Estimated by a model fitted to DFT

Formula; Theory; Interfacial work of separation [J m-2]
KHgF₃ (110) (Pm3̄m) deposited on CuGaSe₂ (110) (I4̄2d); ML-estimated r2SCAN+rVV10; 1.1